# Properties predicted by machine learning for possibly hypothetical materials (not first-principles results)

1. cesium bismuth protactinium selenide Cs3Bi3PaSe8 (R3c): ML-r2SCAN+rVV10 estimated band-gap energy 0.51 eV